compound & method & remark & electron barrier [eV] \\
\hline
amorphous Ho$_{0.9}$Si$_{0.1}$O$_{0.94}$N$_{0.4}$ on GaN & ML-r²SCAN with hybrid band edges & a learned potential made the glass; this method failed a lab check; 4f levels left out & 1.1 \\
amorphous La$_{0.9}$Y$_{0.1}$O$_{1.5}$ on monolayer MoS$_2$ & ML-r²SCAN with hybrid band edges & a learned potential made the glass; this method failed a lab check & 3.7 \\
amorphous Al0.9Dy0.1O1.29N0.14 on Si & ML-r²SCAN with hybrid band edges & a learned potential made the glass; this method failed a lab check; 4f levels left out & 1.5 \\
amorphous Al0.6La0.4O1.5 on 4H-SiC & ML-r²SCAN with hybrid band edges & a learned potential made the glass; this method failed a lab check & 0.9 \\
amorphous P$_{0.7}$Zr$_{0.3}$O$_{2.35}$ on GaN & ML-r²SCAN with hybrid band edges & a learned potential made the glass; this method failed a lab check & 3.6 \\
amorphous Mg2In2O5 on GaP & ML-r²SCAN with hybrid band edges & a learned potential made the glass; this method failed a lab check & -1.0 \\
amorphous Ti$_{0.6}$Y$_{0.4}$O$_{1.8}$ on Si & ML-r²SCAN with hybrid band edges & a learned potential made the glass; this method failed a lab check & 0.6 \\
amorphous Hf$_{0.9}$As$_{0.1}$O$_{2.05}$ on 4H-SiC & ML-r²SCAN with hybrid band edges & a learned potential made the glass; this method failed a lab check & 0.9 \\
amorphous Hf0.6Ta0.4O2.2 on Si & ML-r²SCAN with hybrid band edges & a learned potential made the glass; this method failed a lab check & 1.0 \\
amorphous Ga0.8Si0.2O1.6 on monolayer WS2 & ML-r²SCAN with hybrid band edges & a learned potential made the glass; this method failed a lab check & 0.1 \\
amorphous Ga$_{0.9}$Be$_{0.1}$O$_{1.05}$N$_{0.26}$ on GaN & ML-r²SCAN with hybrid band edges & a learned potential made the glass; this method failed a lab check & 0.3 \\
amorphous Sn$_{0.8}$Pr$_{0.2}$O$_{1.38}$N$_{0.35}$ on GaN & ML-r²SCAN with hybrid band edges & a learned potential made the glass; this method failed a lab check; 4f levels left out & -0.6 \\